Surrogate-model predictions

[ML-predicted HSE06] θ-aluminum(III) oxide in C2/m, Ga–Ge defect pair (Ga_Al–Ge_Al) (remark: shallow levels aren't counted): transition level above valence band (+1/-1) = 5.19 eV
[ML-HSE06] monoclinic hafnium(IV) oxide in P21/c, Se–Ta defect pair (Se_O–Ta_Hf) (remark: shallow levels aren't counted): transition level above valence band (+1/0) = 4.38 eV
[ML-estimated HSE06] wurtzite gallium mononitride, Li–Ni defect pair (Li_i–Ni_i) (remark: shallow levels aren't counted): transition level above valence band (+2/+1) = 1.31 eV
[ML-HSE06] diamond cubic elemental silicon in Fd-3m, Zn–Fe defect pair (Zn_Si–Fe_i) (remark: shallow levels aren't counted): transition level above valence band (+1/0) = 0.15 eV
[ML-estimated HSE06] wurtzite aluminium nitride in P63mc, O–Zr defect pair (O_N–Zr_Al) (remark: shallow levels aren't counted): transition level above valence band (0/-1) = 4.83 eV
[ML-predicted HSE06] α-quartz silicon(IV) oxide, P–Li defect pair (P_Si–Li_i) (remark: shallow levels aren't counted): transition level above valence band (0/-2) = 7.59 eV
[ML-HSE06] β-trisilicon tetranitride in P63/m, B–Ba defect pair (B_Si–Ba_Si) (remark: shallow levels aren't counted): transition level above valence band (+1/0) = 0.69 eV
[ML-HSE06] monoclinic zirconium(IV) oxide in P21/c, Ba–La defect pair (Ba_Zr–La_Zr) (remark: shallow levels aren't counted): transition level above valence band (+1/0) = 0.5 eV
[ML-predicted HSE06] monoclinic indium gallium zinc oxide (InGaZnO4) in P2/m, Zr–F defect pair (Zr_Zn–F_i), an ordered alloy (remark: shallow levels aren't counted): transition level above valence band (+2/+1) = 0.24 eV
[surrogate HSE06] β-Ga2O3 in C2/m, interstitial F next to interstitial O (remark: shallow levels aren't counted): transition level above valence band (0/-1) = 1.96 eV
[ML-HSE06] 4H-carborundum, Al–Li defect pair (Al_C–Li_i) (remark: shallow levels aren't counted): transition level above valence band (+2/+1) = 0.41 eV
[estimated HSE06] BN in F-43m, Li on B's site next to interstitial Ni (remark: shallow levels aren't counted): transition level above valence band (-1/-2) = 5.04 eV
[ML-estimated HSE06] monoclinic hafnium zirconate (HfZrO4) in Pc, Al–P defect pair (Al_Hf–P_Zr), an ordered alloy (remark: shallow levels aren't counted): transition level above valence band (0/-2) = 4.52 eV
[estimated HSE06] hafnon (hafnium(IV) silicate), B–Sn defect pair (B_Si–Sn_Si) (remark: shallow levels aren't counted): transition level above valence band (-1/-3) = 5.97 eV
[ML-HSE06] zinc-blende ZnS in F-43m, Hf–vacancy defect pair (Hf_Zn–Va_S) (remark: shallow levels aren't counted): transition level above valence band (+1/0) = 2.04 eV